Task: estimate the ML-r²SCAN result for amorphous SiO2/HfO2 with a mixed-oxide dipole layer (50% Nb, 50% Sm) (remark: a learned potential made the glass; this method failed a lab check; the HfO2 is largely crystalline).
Answer: threshold voltage shift -0.25 V

Task: estimate the ML-r²SCAN result for Bi and Y on each other's sites in YBiO4 (space group P2/c) (charge: 0).
Answer: ΔE for site exchange of a nearby atom pair 1.5 eV

Q: What does ML-r²SCAN give for the Zn/GaN (0001) interface?
A: The interface energy E_int is 1.1 J/m².

Task: estimate the ML-r²SCAN result for the Ru2B3/CdS (0001) interface.
Answer: interface energy E_int 1.1 J/m²

Task: estimate the ML-r²SCAN result for tetragonal intermetallic Ti5Fe4Ru (space group P4/m).
Answer: estimated band gap Eg 0.0 eV

Task: estimate the ML-r²SCAN result for monoclinic strontium gallium oxide (SrGa2O4) (space group P21) (temperature: 300).
Answer: isotopically pure average lattice thermal conductivity at 300 K (r2SCAN, BTE) 2.0 W/m-K

Q: What does ML-r2SCAN+rVV10 give for single-layer Bi2Se3/Zn (10-10)?
A: The unrelaxed work of adhesion is 0.4 J/m².

Q: What does ML-PBEsol give for the (11-26) surface of YSc2SnGe2Pt6 (space group R3m)?
A: The vacuum work function is 4.1 eV.

Q: What does ML-r²SCAN give for amorphous HfO2 with a crystalline MoAlN2 overlayer, with 4.5 interfacial O atoms per nm² (remark: a learned potential made the glass; this method failed a lab check)?
A: The effective metal work function is 4.7 eV.

Q: What does ML-r²SCAN give for the (02-21) facet of rhombohedral thulium aluminum oxide (TmAlO3) (space group R-3c)?
A: The surface energy is 1.8 J/m².

Q: What does ML-r²SCAN give for amorphous HfO2 with an Al3Zr overlayer, with 7 interfacial O atoms per nm² (remark: a learned potential made the glass)?
A: The unrelaxed W_sep is 3.1 J/m².

Q: What does ML-HSE06 give for monoclinic Ba2 O6 Sb1 Tl1 (space group C2/m)?
A: The estimated band gap Eg is 1.6 eV.

Task: estimate the ML-DD-RSH-CAM result for As vacancy in MgInAsTe (space group R3m) (remark: further charges may be stable).
Answer: ε(+1/0) − Ev 1.0 eV

Task: estimate the ML-r²SCAN result for monoclinic intermetallic Hf4Co2In3Ga2 (space group P2/m).
Answer: plasma frequency 2.9 eV

Q: What does ML-r²SCAN give for hexagonal magnesium zirconium carbide (MgZr3C2) (space group P63/mmc)?
A: The electrical resistivity at 300 K is 44 micro-ohm cm.

Q: What does ML-r2SCAN+rVV10 give for monolayer SnS2 on Sb(01-12)?
A: The unrelaxed work of adhesion is 0.3 J/m².

Task: estimate the ML-r²SCAN result for non-crystalline Sb-Se-Ge (31 at.% Se and 29 at.% Ge, balance Sb) (remark: a learned potential made the glass).
Answer: εs 30

Q: What does ML-r²SCAN give for tetragonal zinc beryllium sulfide (Zn3BeS4) (space group I-42m)?
A: The isotopically pure average lattice thermal conductivity at 300 K (r2SCAN, BTE) is 20 W/m-K.

Q: What does ML-r²SCAN give for Sr3Pd4In (space group Im-3m)?
A: The formation energy is -0.5 eV atom⁻¹.

Q: What does ML-r2SCAN+rVV10, quasi-harmonic to first order give for tetragonal strontium indium oxide (Sr3In2O6) (space group I4/mmm)?
A: The mean linear thermal expansion coefficient at 300 K from r2SCAN is 12 ppm/K.

Task: estimate the ML-r2SCAN+U result for the Si_Sc–Sc_Si double antisite in tetragonal O9 Sc1 Si1 Te2 (space group P4/ncc) (charge: 0).
Answer: ΔE for site exchange of a nearby atom pair 3.4 eV

Task: estimate the ML-r2SCAN and r2SCAN+rVV10 result for tetragonal mercury gallium sulfide (HgGa2S4) (space group I-4).
Answer: electronic contribution to the dielectric constant 6.0

Q: What does ML-r²SCAN give for KHf2N3 (space group P-3m1)?
A: The shear modulus is 92 GPa.

Q: What does ML-r²SCAN give for orthorhombic Ba3 Na1 O21 Si5 Ta3 (space group Cmc21)?
A: The estimated band gap Eg is 4.3 eV.